ML-r2SCAN meta-GGA gives the (101) face of Hf2Hg2TePbO9 in Pnma (from the bulk band edges) an E_vac − E_VBM of 6.0 eV. ML-r2SCAN meta-GGA predicts that NiAgGe2Pd4 in P42/ncm has an estimated electronic band gap of 0.0 eV.